Surrogate-model predictions

## Rh(001) bonded to corundum-type Al₂O₃(112̄0)
ML-predicted r2SCAN+rVV10 results
remark: this method failed a lab check: a work of adhesion's change between two substrates
work of separation: 1.62 J/m²